ML estimates for possibly hypothetical materials (not calculations):

compound  symmetry  theory  remark  estimated band gap [eV]
RaAg3Pd2Pt8Cl4  C2/m, monoclinic  ML-HSE06  -  0.0
Ce6Zn2H3Se8F5  C2/m  ML-HSE06  -  2.7
Na2Sr3Al2P4  Cm, monoclinic  ML-G0W0 with spin-orbit coupling  -  1.5
TbSCl  P21/c, monoclinic  ML-HSE06  4f levels left out  3.7